A fitted model's guesses for known or invented materials (not simulated directly):

| formula | space group | method | isotropic average of the lattice thermal conductivity tensor at 300 K without isotopic disorder (phonon Boltzmann equation, r2SCAN meta-GGA) [W/m·K] |
|---|---|---|---|
| Cs1 Pt1 Rb1 | P6₃/mmc, No. 194 | ML-r2SCAN+rVV10 | 0.75 |